Values estimated by a neural network (not calculations)

When LaPd₅/InAlAs₂ (001) is calculated with ML-r2SCAN, the specific interface energy γi is -0.13 J m-2.

When ReB₂/AlGaAs₂ (001) is calculated with ML-r2SCAN, the specific interface energy γi is 2.85 J m-2.